Surrogate-model predictions

| Formula | Functional | Remark | Work of separation [J/m²] |
|---|---|---|---|
| Os(0001) on top of LaScO<sub>3</sub>(010) (orthorhombic perovskite structure) | ML-r2SCAN+rVV10 | this method failed a lab check: a work of adhesion's change between two substrates | 1.5 |
| Mo<sub>2</sub>B(001) (I4/mcm) on CdZnTe<sub>2</sub>(001) (P-4m2) [zincblende (100)] | ML-r2SCAN+rVV10 | this method failed a lab check: work of separation | 2.3 |
| W(100) (Im-3m) on TiB(101) (Pnma) | ML-r2SCAN+rVV10 | - | 6.1 |
| P4/mbm Ta3B2(110) on I4/mcm Zr2Ni(101) | ML-r2SCAN+rVV10 | - | 5 |
| P63/mmc Hf3Al3C5(0001) on R-3m Pt3Te4(0001) | ML-r2SCAN+rVV10 | - | 1.5 |
| P6/mmm ScB2(10-11) on Pm-3m RuAl(110) | ML-r2SCAN+rVV10 | - | 4 |
| InN(10-10) (P6<sub>3</sub>mc) on Li<sub>2</sub>PdO<sub>2</sub>(011) (Immm) | ML-r2SCAN+rVV10 | - | 1 |
| CdP<sub>2</sub>(100) (Pna2<sub>1</sub>) on SiO<sub>2</sub>(001) (P4<sub>3</sub>2<sub>1</sub>2) | ML-r2SCAN+rVV10 | - | 1.8 |
| Cr(110) on top of Re-terminated ReB<sub>2</sub>(0001) (rhenium diboride structure) | ML-r2SCAN+rVV10 | this method has passed no lab check, and failed one on pairs that react | 5.4 |
| P63/mcm Sc5Ge3(10-10) on R-3m RbLuSe2(10-14) | ML-r2SCAN+rVV10 | this method failed a lab check: work of separation | 1 |
| Pm(0001) (P6<sub>3</sub>/mmc) on Ta(110) (Im-3m) | ML-r2SCAN+rVV10 | - | 3.1 |
| Cu(111) (Fm-3m) on Zr<sub>2</sub>Ni(211) (I4/mcm) | ML-r2SCAN+rVV10 | - | 3.5 |
| P4132 Nb3Al2C(110) on P2/c ZnWO4(010) | ML-r2SCAN+rVV10 | this method failed a lab check: work of separation | 1.8 |
| PtCoO<sub>2</sub>(01-12) (R-3m) on Ti<sub>5</sub>Al<sub>2</sub>C<sub>3</sub>(0001) (R-3m) | ML-r2SCAN+rVV10 | - | 5.1 |
| NiF<sub>2</sub>(100) (P4<sub>2</sub>/mnm) on GeS(100) (Pnma) | ML-r2SCAN+rVV10 | - | 0.3 |
| Pt<sub>3</sub>Si(11-1) (C2/m) on Co<sub>2</sub>MnGa(110) (Fm-3m) | ML-r2SCAN+rVV10 | - | 3.8 |